Rough figures, taken from calculations and perturbed at random

When the Sc_Hf-Si_Hf complex in polar orthorhombic HfO2 is calculated with approximate HSE06, the binding energy of the complex formed via Sc_Hf(-1) + Si_Hf(+1) → Sc_Hf–Si_Hf(0) is 0.46 eV.